# Surrogate-model predictions for real and hypothetical materials

HfTi2Zn3Ir3Pd3 (#10) was studied in ML-r2SCAN, where its imaginary dielectric function ε2 (interband only) at 0.75 eV equals 37.
Within ML-r2SCAN, PaTcSn (P3m1) is found to have an imaginary dielectric function ε2 (interband only) at 0.75 eV of 35.